Machine-learning estimates for real and hypothetical materials

ML-r2SCAN run on Cu (Fm-3m), dilute Sr solute finished: heat of solution with respect to the pure elemental solute = 2.96 eV
ML-r2SCAN run on hafnium metal (Hf) (P6_3/mmc), dilute limit of Cu doping finished: heat of solution with respect to the pure elemental solute = 0.66 eV
ML-r²SCAN+rVV10 run on Ni (R-3m), dilute Y solute finished: heat of solution with respect to the pure elemental solute = 0.57 eV
ML-r2SCAN run on fcc metallic silver, dilute limit of Fe doping finished: heat of solution with respect to the pure elemental solute = 1.23 eV
ML-r²SCAN+rVV10 run on scandium (Sc) (C2/m), dilute limit of Al doping finished: heat of solution with respect to the pure elemental solute = -0.91 eV
ML-r2SCAN run on elemental gallium (Ga) (I4_1/amd), dilute limit of Pd doping finished: heat of solution with respect to the pure elemental solute = -0.84 eV
ML-r2SCAN run on Rh (P63/mmc), dilute Ge solute finished: heat of solution with respect to the pure elemental solute = -0.81 eV
ML-r2SCAN run on aluminium (Al) (I4/mmm), dilute limit of Mg doping finished: heat of solution with respect to the pure elemental solute = 0.28 eV
ML-r2SCAN run on body-centered cubic wolfram, dilute limit of Cu doping finished: heat of solution with respect to the pure elemental solute = 1.63 eV
ML-r2SCAN run on titanium (Ti) (P6_3/mmc), dilute limit of Al doping finished: heat of solution with respect to the pure elemental solute = -1.01 eV